Machine-learning estimates, not calculations

1. monoclinic HfO2 (space group P21/c), C_Hf substitutional defect and the S-on-O substitution on neighbouring sites: ML-estimated HSE06 (remark: shallow levels aren't counted) +2/0 level below the conduction band minimum 3.45 eV
2. molybdenite (MoS2) (space group P63/mmc), Ge on Mo's site next to interstitial Cu: ML-predicted HSE06 reaction energy gain for Ge_Mo(-1) + Cu_i(+1) → Ge_Mo–Cu_i(0) 0.72 eV